formula; theory; remark; result
Ba in the Cu matrix (T = 850 K); ML-r2SCAN meta-GGA; -; free energy of segregation to grain boundaries -2.26 eV
crystalline zirconium gate electrode on a-HfSiO4; ML-r2SCAN meta-GGA; "a learned potential made the glass; this method failed a lab check"; effective work function 3.91 eV